{"compound": "NaO₃₂W₁₂Y₅", "space_group": "#6", "method": "ML-r²SCAN", "high-frequency relative permittivity": 5.67}
{"compound": "largely disordered AgY/HfO₂", "method": "ML-r²SCAN", "remark": "a learned potential made the glass", "unrelaxed W_sep [J m-2]": 3.64}
{"compound": "O₅PTa", "space_group": "#9", "method": "ML-r²SCAN", "remark": "without LO-TO splitting", "highest Γ-point phonon frequency [cm^-1]": 1184}
{"compound": "Al₅As₂PS₃", "space_group": "#25", "method": "ML-r²SCAN", "effective mass of holes [m₀]": 0.90}